Q: What does ML-r2SCAN+rVV10 give for 1L BiOBr contacted by NiSi$_2$(111)?
A: The unrelaxed work of separation is 0.27 J/m².

Task: estimate the ML-r2SCAN+rVV10 result for 1L Bi$_2$Se$_3$ contacted by Ta$_2$Se.
Answer: unrelaxed work of separation 0.33 J/m²

Q: What does ML-r2SCAN+rVV10 give for 1L ZrNCl contacted by AuAl$_2$(111)?
A: The unrelaxed work of separation is 0.36 J/m².

Task: estimate the ML-r2SCAN+rVV10 result for monolayer SnO on V(110).
Answer: unrelaxed work of separation 1.79 J/m²

Q: What does ML-r2SCAN+rVV10 give for monolayer MoSi2N4 on Td-WTe2?
A: The unrelaxed work of separation is 0.26 J/m².

Task: estimate the ML-r2SCAN+rVV10 result for 1L GaTe contacted by TiS$_2$.
Answer: unrelaxed work of separation 0.24 J/m²

Task: estimate the ML-r2SCAN+rVV10 result for 1L antimonene contacted by HfSiS.
Answer: unrelaxed work of separation 0.28 J/m²

Q: What does ML-r2SCAN+rVV10 give for 1L TiS$_3$ contacted by NbC(100)?
A: The unrelaxed work of separation is 0.84 J/m².

Q: What does ML-r2SCAN+rVV10 give for 1L BiOCl contacted by Pt(111)?
A: The unrelaxed work of separation is 0.46 J/m².

Task: estimate the ML-r2SCAN+rVV10 result for 1L WSe$_2$ contacted by TaSe$_2$.
Answer: unrelaxed work of separation 0.32 J/m²

Q: What does ML-r2SCAN+rVV10 give for 1L HfSe$_2$ contacted by PdTe$_2$?
A: The unrelaxed work of separation is 0.26 J/m².

Q: What does ML-r2SCAN+rVV10 give for 1L Sb$_2$Te$_3$ contacted by Bi(01$\bar{1}$2)?
A: The unrelaxed work of separation is 0.36 J/m².

Q: What does ML-r2SCAN+rVV10 give for monolayer GaSe on ZrN(100)?
A: The unrelaxed work of separation is 1.21 J/m².

Q: What does ML-r2SCAN+rVV10 give for 1L SnO contacted by TaS$_2$?
A: The unrelaxed work of separation is 0.26 J/m².

Task: estimate the ML-r2SCAN+rVV10 result for 1L InSe contacted by Ir(111).
Answer: unrelaxed work of separation 0.91 J/m²

Task: estimate the ML-r2SCAN+rVV10 result for monolayer WS2 on AuIn2(111).
Answer: unrelaxed work of separation 0.40 J/m²

Q: What does ML-r2SCAN+rVV10 give for 1L BiOBr contacted by ZrSiSe?
A: The unrelaxed work of separation is 0.22 J/m².

Task: estimate the ML-r2SCAN+rVV10 result for monolayer antimonene on Cu3Au(111).
Answer: unrelaxed work of separation 1.13 J/m²

Task: estimate the ML-r2SCAN+rVV10 result for 1L SnSe contacted by Zn(0001).
Answer: unrelaxed work of separation 0.59 J/m²

Task: estimate the ML-r2SCAN+rVV10 result for 1L BiOI contacted by Au(111).
Answer: unrelaxed work of separation 0.43 J/m²

Q: What does ML-r2SCAN+rVV10 give for 1L InSe contacted by TaSe$_2$?
A: The unrelaxed work of separation is 0.24 J/m².

Q: What does ML-r2SCAN+rVV10 give for 1L Bi$_2$Se$_3$ contacted by Mg(10$\bar{1}$0)?
A: The unrelaxed work of separation is 1.86 J/m².

Q: What does ML-r2SCAN+rVV10 give for 1L MoSSe (Se side down) contacted by Nb$_2$CS$_2$?
A: The unrelaxed work of separation is 0.36 J/m².

Q: What does ML-r2SCAN+rVV10 give for 1L GaS contacted by Td-WTe$_2$?
A: The unrelaxed work of separation is 0.24 J/m².

Q: What does ML-r2SCAN+rVV10 give for 1L GaTe contacted by PdBi$_2$?
A: The unrelaxed work of separation is 0.27 J/m².

Q: What does ML-r2SCAN+rVV10 give for 1L GaTe contacted by graphite?
A: The unrelaxed work of separation is 0.26 J/m².

Task: estimate the ML-r2SCAN+rVV10 result for 1L PdSe$_2$ contacted by Fe(110).
Answer: unrelaxed work of separation 3.82 J/m²

Task: estimate the ML-r2SCAN+rVV10 result for 1L SnSe contacted by Td-MoTe$_2$.
Answer: unrelaxed work of separation 0.36 J/m²

Q: What does ML-r2SCAN+rVV10 give for 1L WSSe (S side down) contacted by VN(100)?
A: The unrelaxed work of separation is 0.60 J/m².

Q: What does ML-r2SCAN+rVV10 give for 1L SnS$_2$ contacted by Cd(10$\bar{1}$0)?
A: The unrelaxed work of separation is 0.50 J/m².

Q: What does ML-r2SCAN+rVV10 give for 1L BiOBr contacted by Au(110)?
A: The unrelaxed work of separation is 0.45 J/m².

Task: estimate the ML-r2SCAN+rVV10 result for 1L α-In$_2$Se$_3$ (tetrahedral In down) contacted by As(01$\bar{1}$2).
Answer: unrelaxed work of separation 0.28 J/m²